Machine-learning estimates, not calculations

At the ML-predicted hybrid DFT (HSE06) level, the Y–Cd complex (YGa–CdGa) in α-GaN shows a binding energy (Cd(Ga)′ + Y(Ga)× -> (Cd(Ga)–Y(Ga))′, isolated defects minus complex) of 0.01 eV.

At the ML-hybrid DFT (HSE06) level, Nb on Ga's site next to interstitial F in zinc-blende GaAs [F-43m] shows a binding energy (neutral pair from neutral constituents, isolated defects minus complex) of 1.22 eV.

According to estimated hybrid DFT (HSE06), the P–F complex (PSi–FC) in 3C-SiC [F-43m] has a binding energy (EF = Ev + Eg/2, isolated defects minus complex) of 0.24 eV.

According to ML-hybrid DFT (HSE06), the Cl–Ga complex (Cl(i)–Ga(Mg)) in rock-salt MgO has a binding energy (Ga(Mg)• + Cl(i)× -> (Ga(Mg)–Cl(i))•, isolated defects minus complex) of 0.21 eV.

At the surrogate hybrid DFT (HSE06) level, Ba on Hf's site next to La on Hf's site in monoclinic HfO2 [P21/c] shows a binding energy (EF = Ev + Eg/2, isolated defects minus complex) of -0.08 eV.

According to ML-hybrid DFT (HSE06), the vacancy–Se complex (VO–SeO) in ZrHfO4 [Pc] (an ordered alloy) has a binding energy (Se(O)× + V(O)•• -> (Se(O)–V(O))••, isolated defects minus complex) of 1.14 eV.

At the estimated hybrid DFT (HSE06) level, Lu on Ge's site next to interstitial Be in alpha-quartz GeO2 [P3121] shows a binding energy (neutral pair from neutral constituents, isolated defects minus complex) of 4.07 eV.

At the ML-predicted hybrid DFT (HSE06) level, the P–N complex (PGe–NGe) in diamond-cubic Ge shows a binding energy (neutral pair from neutral constituents, isolated defects minus complex) of 1.47 eV.

According to ML-estimated hybrid DFT (HSE06), Mg on Al's site next to interstitial vanadium (V, which isn't a vacancy) in theta-Al2O3 [C2/m] has a binding energy (Mg(Al)′ + vanadium(i)× -> (Mg(Al)–vanadium(i))′, isolated defects minus complex) of 0.32 eV.

At the ML-hybrid DFT (HSE06) level, the Cr–Ca complex (Cr(i)–Ca(Al)) in wurtzite AlN shows a binding energy (Ca(Al)× + Cr(i)•• -> (Ca(Al)–Cr(i))••, isolated defects minus complex) of 1.59 eV.

At the surrogate hybrid DFT (HSE06) level, the H–F complex (H(i)–F(As)) in cubic BAs [F-43m] shows a binding energy (F(As)× + H(i)′ -> (F(As)–H(i))′, isolated defects minus complex) of 2.21 eV.

According to ML-hybrid DFT (HSE06), Li on Zr's site next to a vacancy of Zr in monoclinic ZrO2 [P21/c] has a binding energy (Li(Zr)′ + V(Zr)× -> (Li(Zr)–V(Zr))′, isolated defects minus complex) of 1.31 eV.

At the surrogate hybrid DFT (HSE06) level, the Li–vacancy complex (Li(i)–V(Ti)) in rutile (TiO2) shows a binding energy (V(Ti)′′′′ + Li(i)• -> (V(Ti)–Li(i))′′′, isolated defects minus complex) of 0.91 eV.

According to surrogate hybrid DFT (HSE06), the S–Cu complex (SP–CuGa) in zinc-blende GaP [F-43m] has a binding energy (neutral pair from neutral constituents, isolated defects minus complex) of 2.79 eV.

According to ML-estimated hybrid DFT (HSE06), the vacancy–Si complex (VSn–SiSn) in romarchite (SnO) has a binding energy (p-type limit, EF = Ev, isolated defects minus complex) of 0.5 eV.

According to estimated hybrid DFT (HSE06), the P–N complex (PSi–NSi) in zinc-blende SiGe (an ordered alloy) has a binding energy (N(Si)• + P(Si)• -> (N(Si)–P(Si))••, isolated defects minus complex) of -0.18 eV.

According to ML-hybrid DFT (HSE06), S on O's site next to interstitial F in bixbyite In2O3 [Ia-3] has a binding energy (Fermi level at the host's own trapped hole's level, isolated defects minus complex) of 1.41 eV.

At the ML-predicted hybrid DFT (HSE06) level, C on O's site next to Zn on Si's site in ZrSiO4 [I41/amd] shows a binding energy (C(O)•••••• + Zn(Si)′′ -> (C(O)–Zn(Si))••••, isolated defects minus complex) of 4.78 eV.

At the estimated hybrid DFT (HSE06) level, vanadium at an interstitial site next to an As dopant on a Si site in alpha-quartz SiO2 [P3_221] shows a binding energy (As(Si)• + vanadium(i)• -> (As(Si)–vanadium(i))••, isolated defects minus complex) of -0.11 eV.

According to ML-predicted hybrid DFT (HSE06), the In–B complex (InGa–BGa) in beta-Ga2O3 [C2/m] has a binding energy (EF = Ev + Eg/2, isolated defects minus complex) of 0.16 eV.

According to ML-predicted hybrid DFT (HSE06), the Na–Mg complex (Na(i)–Mg(C)) in diamond (C) has a binding energy (p-type limit, EF = Ev, isolated defects minus complex) of 0.82 eV.

According to ML-predicted hybrid DFT (HSE06), the H–C complex (H(i)–C(O)) in C-type Y2O3 has a binding energy (C(O)•• + H(i)• -> (C(O)–H(i))•••, isolated defects minus complex) of 1.6 eV.

According to ML-predicted hybrid DFT (HSE06), the Nb–Ge complex (NbZn–GeZn) in ZnGaInO4 [P2/m] (an ordered alloy) has a binding energy (Ge(Zn)•• + Nb(Zn)••• -> (Ge(Zn)–Nb(Zn))•••••, isolated defects minus complex) of -1.54 eV.

According to estimated hybrid DFT (HSE06), Be on Si's site next to N on O's site in HfSiO4 [I41/amd] has a binding energy (Be(Si)× + N(O)• -> (Be(Si)–N(O))•, isolated defects minus complex) of 3.6 eV.